amorphous Y0.6Zr0.4O1.7 on AlGaAs2
functional: ML-r2SCAN with hybrid band edges
remark: a learned potential made the glass; this method failed a lab check
conduction-edge offset (insulator minus the semiconductor): 1.13 eV